Rough figures, taken from calculations and perturbed at random.

This section concerns a gallium–phosphorus divacancy (V_Ga–V_P) in GaP (remark: v_Ga can rearrange into a lower defect; v_P can rearrange into a lower defect), whose pairing energy (neutral pair from neutral constituents, energy released on pairing) in approximate HSE06 is about 3.50 eV.
Method: approximate HSE06; property: migration energy for two-dimensional diffusion in the (0 0 1) plane; structure: In migration by the interstitial mechanism in La2O3 (P-3m1, hexagonal, charge +3) (remark: The lowest form's or the saddle's largest moves, in the smaller cell and then in HSE06, add up to over 0.8 Å, so HSE06's value is less sure); value: 1.33 eV.
With exchange and correlation described by approximate r2SCAN+rVV10 with HSE06 band edges, the Schottky barrier height for holes for a Mg(0001)/Sb2S3(100) stack (remark: this method failed a lab check: a barrier's change between two metals on one substrate) is 1.68 eV.
The approximate r2SCAN value of the pairing energy (C_N[0] + Sn_Ga[+] → (C_N–Sn_Ga)[+], energy released on pairing) for C on N's site next to Sn on Ga's site in wurtzite GaN (P63mc) is 0.39 eV.
Evaluating the pairing energy (neutral pair from neutral constituents, energy released on pairing) for the vacancy–fluorine complex (V_Ca–F_i) in CaF2 (#225) (remark: the host may rearrange around v_Ca(0)) with approximate HSE06 gives about 1.1 eV.
We report the approximate HSE06 + spin-orbit coupling CBO (GaAs − AlAs) for the junction between AlAs and GaAs, strained to GaAs (001) as 0.2 eV.
As for monolayer ZrNCl on Ru(10-10) (remark: this method failed a lab check: a barrier's change between two contacts, against spectra), the Schottky barrier height for holes with approximate r2SCAN+rVV10 with HSE06 band edges comes out at about 2.66 eV.
For P for Si in plane 2 (site 4, with 1 Ti and 4 Si as neighbours) at a contact of amorphous Ti0.33Si0.67 on Si, sample 2, the E_seg relative to the bulk at the approximate r2SCAN (VASP, relaxed, k points: 4) level of theory is -0.6 eV.
For Zn substituting for Al, Ga or In at the In0.5Al0.5As/In0.5Ga0.5As(001) interface (1.44×10¹⁴/cm²), the approximate r2SCAN segregation energy E_seg from the In0.5Ga0.5As interior is about 0.03 eV.
We consider the Be-on-Ga or Be-on-In substitutional defect at the interface of In0.25Ga0.75As on (001) GaAs (0.78×10¹⁴/cm²), for which the approximate r2SCAN segregation energy E_seg from the GaAs interior is -0.1 eV.
In approximate r2SCAN, the energy of segregation from the silicon interior to the interface associated with Zn in place of Ge or Si at the interface of Si0.5Ge0.5 on Si(110) (1.19×10¹⁴ per cm²) (remark: the alloy is an ordered stand-in) is -0.41 eV.
Approximate PBE0 pairing energy (Al_Si[0] + La_Hf[−] → (Al_Si–La_Hf)[−], energy released on pairing) for Al on Si's site next to La on Hf's site in HfSiO4 (I41/amd) (remark: Al_Si–La_Hf can rearrange into a lower defect): 0.47 eV.
